orthorhombic InCoMn2N (space group No. 31) | ML-r2SCAN meta-GGA | bulk elastic modulus 116 GPa
monoclinic Ag2Ca3F8 (space group No. 10) | ML-r2SCAN meta-GGA | formation enthalpy -3.22 eV per atom
Y2MnRh3Ge4 (space group P-4m2), neutral Mn vacancy, Mn-rich | ML-r2SCAN meta-GGA | defect formation enthalpy ΔH_f 1.00 eV
tetragonal Be4CdSe5 (space group No. 119) | ML-r2SCAN meta-GGA | Tr(κ_L)/3 of the isotopically pure material at 300 K (BTE, r2SCAN functional) 14.6 W m-1 K-1
hexagonal AlTiHfN (space group No. 186) | ML-DFT (PBEsol) | bulk elastic modulus 163 GPa
amorphous 63.9Ta2O5·36.1SrO | ML-r2SCAN meta-GGA (remark: a learned potential made the glass) | ε_s 17.1
amorphous Fe33Nb34Sn33 oxide | ML-r2SCAN+rVV10 (remark: a learned potential made the glass) | Young's modulus 97 GPa
Ca4As2Te (space group I-42d), at 300 K | ML-r2SCAN+rVV10 | isotopically pure lattice thermal conductivity 1.87 W m-1 K-1
β-(AlxGa1−x)2O3 (x = 0.375)/β-AlxIn1−xGaO3 (x = 0.75) heterojunction, pseudomorphic on β-Al0.5Ga1.5O3(−201) | an ML model of a dielectric-dependent hybrid + spin-orbit coupling (remark: this method failed a lab check) | band offset VBM(β-Al0.75Ga1.25O3) − VBM(β-Al0.75In0.25GaO3) -0.21 eV
tetragonal Rh7Pd7Sn31Ga2Dy3 (space group No. 123) | ML-r2SCAN meta-GGA | bulk elastic modulus 94 GPa
monoclinic YNaAs2O7 (space group No. 5), (1 0 1) face | ML-r2SCAN meta-GGA | γ_surf 0.86 J/m^2
a-Zn10Te27Se63 | ML-r2SCAN+rVV10 (remark: a learned potential made the glass) | material density 4.86 g/cm³
Rb2ZrBr6 (space group Fm-3m) | ML-r2SCAN+rVV10 | predicted VBM–CBM gap 3.01 eV
monoclinic yttrium tantalate (YTaO4) (space group No. 13), (0 1 0) face | ML-r2SCAN meta-GGA | VBM depth below vacuum 7.93 eV
hexagonal Ga2LaP3 (space group No. 187), (10-10) face | ML-r2SCAN meta-GGA | E_vac − E_F 3.98 eV
film of Tl (0001) on BaO (110) (rock salt structure) | ML-r2SCAN+rVV10 with HSE06 band edges | n-type Schottky barrier height 0.67 eV
tetragonal ZnAg2Gd3Sb4 (space group No. 81) | ML-r2SCAN meta-GGA | predicted VBM–CBM gap 0.00 eV
Sr3Pt4Ga7 (space group C2/m), (112) surface | ML-r2SCAN+rVV10 | E_vac − E_F 3.50 eV
(NH3OH)3PO4 (space group R3c) | ML-r2SCAN+rVV10 | formation enthalpy -1.04 eV per atom
FeAl6 (100) contact to DyNiSb (110) | ML-r2SCAN+rVV10 with HSE06 band edges (remark: this method failed a lab check; 4f levels left out) | n-type Schottky barrier height 0.18 eV
tetragonal Pt3Co4Ni (space group No. 139) | ML-r2SCAN meta-GGA | modulus of rigidity 97 GPa
CaTe (100) on Te3SeO8 (001) | ML-r2SCAN+rVV10 (remark: this method failed a lab check) | ideal work of separation 0.37 J/m^2
Al2O3–largely disordered PtZr interface, with 2 O/nm² at the interface | ML-r2SCAN meta-GGA (remark: a learned potential made the glass) | unrelaxed work of separation 3.57 J/m^2
orthorhombic PaNa3S4 (space group No. 65) | ML-r2SCAN and r2SCAN+rVV10 | total (electronic + ionic) dielectric constant 12.1